formula  symmetry  theory  reflectance trough wavelength [nm]
Ti2Al11CuAg8Pd14  P3m1  ML-r2SCAN  450
monoclinic InMgSi  P2₁/m, monoclinic  ML-r2SCAN  529
rhombohedral Ag₄Mg₃Zr  R3̄m, rhombohedral  ML-r2SCAN  520
tetragonal AlW₄Zn  P4/mmm, tetragonal  ML-r2SCAN  511
tetragonal Ga₂Sn₂Sr  I4mm, tetragonal  ML-r2SCAN  616
tetragonal CuMg₃Rh₁₂  P4/mmm, tetragonal  ML-r2SCAN  424
Sr2MgZn2  P4/mbm  ML-r2SCAN  473
tetragonal Ir₂Mo₂SnV₂Zn₅  P4/mmm, tetragonal  ML-r2SCAN  474
cubic O₃Pt₄Y₄  I4̄3m, cubic  ML-r2SCAN  497
monoclinic N₅OSc₆  C2/m, monoclinic  ML-r2SCAN  682
Hf3ZrZnRuN2  Imm2  ML-r2SCAN  490
tetragonal Ba₈CdCu₈Mg₇Se₂₄  P4mm, tetragonal  ML-r²SCAN+rVV10  632
hexagonal Au₂CLaSb₂  P6₃/mmc, hexagonal  ML-r²SCAN+rVV10  528
orthorhombic CuInTaZr  Pmmm, orthorhombic  ML-r2SCAN  479
orthorhombic AgMo₂Pd₃  Pmm2, orthorhombic  ML-r2SCAN  546
orthorhombic Au₄Ca₃Sb₄  Immm, orthorhombic  ML-r2SCAN  588